According to ML-HSE06, a Te monovacancy (V(Te)) in AgYTeSe (I2₁2₁2₁) (remark: further charges may be stable) has an acceptor ionization energy (-1/0) of 1.4 eV. At the ML-r2SCAN+U level, Li₂Mg₃Si₃O₁₀ (C2/c) shows a B0 of 110 GPa.